Estimates, from a fitted model

# ML-estimated band gap energy [eV]; ML-estimated bulk modulus [GPa]; ML-estimated total thermal conductivity [W/(m K)]; ML-estimated shear modulus [GPa]; ML-estimated dielectric constant
AsNa(BrO<sub>4</sub>)<sub>2</sub> = 4.58 26.1 1.46 16.8 7.7
R-3 Ba6Si6S24H12 = 4.32 28.0 1.64 13.6 8.3
MnZn<sub>1.95</sub>Ba<sub>0.05</sub>O<sub>4</sub> = 1.99 165 2.88 62 15.1
Na<sub>2</sub>SiP<sub>2</sub> = 2.02 35.2 3.08 16.8 11.7
cubic C<sub>0.92</sub>N<sub>0.08</sub> (Fd-3m, cubic) = 3.26 205 174 196 5.8
InSb<sub>0.32</sub>As<sub>0.68</sub> = 0.15 55 8.2 26.5 15.6
Pmn21 MgSiAg2S4 = 3.20 62 0.54 17.6 7.8
Lu<sub>2</sub>S<sub>2.1</sub>Te<sub>0.9</sub> = 2.24 56 2.54 28.8 14.0
Ba<sub>3</sub>As<sub>2</sub>S<sub>7</sub> = 2.43 32.3 1.01 16.1 11.6
AgBi<sub>2</sub>Se<sub>3</sub>Br = 0.72 40.7 0.367 15.9 67
SmNb<sub>0.92</sub>Hf<sub>0.08</sub>O<sub>4</sub> = 4.71 160 2.34 62 19.8
K<sub>2</sub>Cd<sub>3</sub>(SeO<sub>3</sub>)<sub>4</sub> = 4.72 35.7 1.36 17.5 8.4
Ca<sub>2</sub>As = 0.70 48.7 2.51 32.5 16.4
Ag<sub>2</sub>Sn<sub>3</sub>Te<sub>4</sub> = 0.35 41.1 0.69 17.7 55
Tb<sub>2</sub>ZrSe<sub>5</sub> = 0.90 76 1.14 38.1 25.6
Rb<sub>6</sub>EuZrNiS<sub>7</sub> = 1.67 25.0 0.78 12.5 8.6